# Surrogate-model predictions for known or invented materials (not calculations)

crystal, symmetry, theory, Debye temperature [K]
intermetallic Ti2NbPd, Pbca, ML-r2SCAN, 358